Machine-learning estimates, not calculations

crystal & functional & remark & ideal work of separation [J/m^2] \\
\hline
cubic Fe(110)/cubic NaBr(110) interface & ML-estimated r2SCAN+rVV10 & this method failed a lab check: work of separation & 0.6 \\
orthorhombic Nb2C(201)/hexagonal Dy(0001) interface & ML-estimated r2SCAN+rVV10 & - & 3.5 \\